Surrogate-model predictions

ML-predicted HSE06 gives Si_Be–Li_i in wurtzite BeO in P63mc (remark: shallow levels aren't counted) a (+3/+1) CTL below the CBM of 4.27 eV.